Crystal	Symmetry	Case	Functional	Remark	Result
Al2InP3	No. 9	substitutional O impurity at the P site, at the chemical potential limit most favorable to the defect	ML-r2SCAN with HSE06 band edges	further charges may be stable	formation energy with Fermi level in mid gap 2.32 eV
Pb4Li6NaCsO12	No. 12	H at an interstitial site	an ML model of the study of a defect (r2SCAN, against HSE06's band edges)	further charges may be stable	defect's formation energy in mid-gap, under the growth that favours it -0.09 eV
DyCsO4	No. 125	Cs monovacancy, at the chemical potential limit most favorable to the defect	ML-r2SCAN+rVV10 with HSE06 band edges	further charges may be stable	formation energy with Fermi level in mid gap -0.52 eV
Mg2Te3	C2/c	Mg vacancy, in the growth that favours it most	ML-r2SCAN+rVV10 with HSE06 band edges	further charges may be stable	formation energy with Fermi level in mid gap 0.67 eV
GaZn2AgS4	No. 121	Zn monovacancy, at the chemical potential limit most favorable to the defect	ML-r2SCAN with HSE06 band edges	further charges may be stable	formation energy with Fermi level in mid gap 0.94 eV
AlIn2Sb3	No. 44	In monovacancy, at the chemical potential limit most favorable to the defect	ML-r2SCAN+rVV10 with HSE06 band edges	further charges may be stable	formation energy with Fermi level in mid gap 2.01 eV
Al2O5P	No. 147	P monovacancy, at the chemical potential limit most favorable to the defect	ML-r2SCAN with HSE06 band edges	further charges may be stable	formation energy with Fermi level in mid gap 6.57 eV
As2Se3	No. 62	substitutional B impurity at the As site, at the chemical potential limit most favorable to the defect	ML-r2SCAN+rVV10 with HSE06 band edges	further charges may be stable	formation energy with Fermi level in mid gap 0.94 eV
Cu6TaNbSe8	F-43m	Cu on Nb's site, in the growth that favours it most	ML-r2SCAN with HSE06 band edges	further charges may be stable	formation energy with Fermi level in mid gap 0.99 eV
Zn2Sn2AsP3	C2	Sm on Zn's site, in the growth that favours it most	ML-r2SCAN with HSE06 band edges	further charges may be stable	formation energy with Fermi level in mid gap 2.34 eV
SrTe	No. 225	Te monovacancy, at the chemical potential limit most favorable to the defect	ML-r2SCAN+rVV10 with HSE06 band edges	further charges may be stable	formation energy with Fermi level in mid gap -0.21 eV
BaGaBO3F2	No. 176	H at an interstitial site, at the chemical potential limit most favorable to the defect	ML-r2SCAN with HSE06 band edges	further charges may be stable	formation energy with Fermi level in mid gap 1.32 eV
SnPt2S6	No. 12	substitutional Rh impurity at the Pt site, at the chemical potential limit most favorable to the defect	ML-r2SCAN+rVV10 with HSE06 band edges	further charges may be stable	formation energy with Fermi level in mid gap 0.39 eV
Ga8PtO8	No. 225	Ga interstitial, at the chemical potential limit most favorable to the defect	ML-r2SCAN with HSE06 band edges	further charges may be stable	formation energy with Fermi level in mid gap 2.68 eV
In2Ca3Si3O12	No. 230	substitutional N impurity at the O site, at the chemical potential limit most favorable to the defect	ML-r2SCAN with HSE06 band edges	further charges may be stable	formation energy with Fermi level in mid gap 2.91 eV
Sr3BaO4	No. 221	substitutional La impurity at the Sr site	an ML model of the study of a defect (r2SCAN, against HSE06's band edges, with one trapped carrier's self-interaction removed)	further charges may be stable	defect's formation energy in mid-gap, under the growth that favours it -1.72 eV